Machine-learning estimates, not calculations

According to ML-HSE06, Na substituting for Hf next to H at an interstitial site (Na_{Hf}–H_{i}) in monoclinic hafnium dioxide (remark: shallow levels aren't counted) has a (0/2-) defect level above the top of the valence band of 1.4 eV.